Predictions of a model fitted to DFT for real and hypothetical materials (not first-principles results):

We ran ML-DD-RSH-CAM on a N_O center in GeO2 [Pbcn] (remark: further charges may be stable) and found that its acceptor ionization energy (0/-) is 3.94 eV.

When a Sc_i center in Ho3ScO6 (holmium scandium oxide) [R-3] is calculated with ML-DFT-HSE06 (remark: further charges may be stable; 4f levels left out), the acceptor ionization energy (0/-) is 5.75 eV.

When S vacancy in Sn4Se3S [P-1] is calculated with ML-r²SCAN+rVV10 with HSE06 band edges (remark: further charges may be stable), the acceptor ionization energy (0/-) is 0.79 eV.

We ran ML-r²SCAN+rVV10 with HSE06 band edges on Mg vacancy in Cu2MgGeSe4 [I-42m] (remark: further charges may be stable) and found that its acceptor ionization energy (0/-) is 0.05 eV.

When an In_Si center in Y2Si2O7 [C2/m] is calculated with ML-r²SCAN with HSE06 band edges (remark: further charges may be stable), the acceptor ionization energy (0/-) is 1.45 eV.

We ran ML-DFT-HSE06 on Al on S's site in AuAlS2 [P3m1] (remark: further charges may be stable) and found that its acceptor ionization energy (0/-) is 1.28 eV.

We ran ML-r²SCAN with HSE06 band edges on a Li_Mg center in Bi2MgWO6 (bismuth magnesium tungsten oxide) [P21] (remark: further charges may be stable) and found that its acceptor ionization energy (0/-) is 0.28 eV.

When Mo vacancy in InMoN3 [P21/m] is calculated with ML-r²SCAN with HSE06 band edges (remark: further charges may be stable), the acceptor ionization energy (0/-) is 1.73 eV.

We ran ML-DFT-HSE06 on Li on Zn's site in ZnCaPt2O6 [Cmmm] (remark: further charges may be stable) and found that its acceptor ionization energy (0/-) is 0.21 eV.

When C on O's site in MgZn7O8 [P3m1] is calculated with ML-r²SCAN with HSE06 band edges (remark: further charges may be stable), the acceptor ionization energy (0/-) is 2.38 eV.

We ran ML-r²SCAN with HSE06 band edges on Ag on As's site in Be2Si2AsP3 [C2] (remark: further charges may be stable) and found that its acceptor ionization energy (0/-) is 1.04 eV.

We ran ML-r²SCAN with HSE06 band edges on a F_O center in GeSiO4 [P3121] (remark: further charges may be stable) and found that its acceptor ionization energy (0/-) is 4.56 eV.

When a Sc_Al center in Al2AsP [P-4m2] is calculated with ML-r²SCAN with HSE06 band edges (remark: further charges may be stable), the acceptor ionization energy (0/-) is 2.25 eV.

We ran ML-r²SCAN with HSE06 band edges on a Cl_Se center in CuBSe2 [I-42d] (remark: further charges may be stable) and found that its acceptor ionization energy (0/-) is 1.73 eV.

We ran ML-r²SCAN with HSE06 band edges on interstitial Nb in LaNbS4 [C2/c] (remark: further charges may be stable) and found that its acceptor ionization energy (0/-) is 1.95 eV.

When a Cl_S center in Cu2GeS3 [Cmc21] is calculated with ML-DFT-HSE06 (remark: further charges may be stable), the acceptor ionization energy (0/-) is 0.84 eV.